Crystal	Symmetry	Functional	Vibrational free energy (200 K) [meV/atom]
ordered Mg0.5Zn0.5O	Pna21	ML-r²SCAN	57.9
TlRbVBr3	C2/m	ML-r2SCAN+rVV10	-28.0
ordered ZnTe0.5S0.5	Cmc21	ML-r2SCAN+rVV10	5.0
Ba7Sc(GaO3)6	R-3	ML-r²SCAN	36.1
Na5GdMo4O16	I41/a	ML-r²SCAN	51.3
LiRuO4	I41/a	ML-r²SCAN	54.0
PtVO4	I41md	ML-r²SCAN	69.1
TiBe2SiNi2O8	I-42d	ML-r2SCAN+U	83.7
Be2Sn2As3P	C2	ML-r²SCAN	29.2
Sc3Mn3Zn4Cd4Hg2Se18	I-4m2	ML-r2SCAN+rVV10	-6.2
K3Na4SbTeS9	P63/m	ML-r2SCAN+rVV10	6.0
Ba2CrPaO6	P63/mmc	ML-r2SCAN+U	38.1
PH4LiBeF4	Pna21	ML-r²SCAN	131.9
GeTeO4	P2/m	ML-r2SCAN+rVV10	61.6
RbNbTe2	P-6m2	ML-r2SCAN+rVV10	-8.3
silver aluminate (AgAlO2)	R-3m	ML-r²SCAN	63.4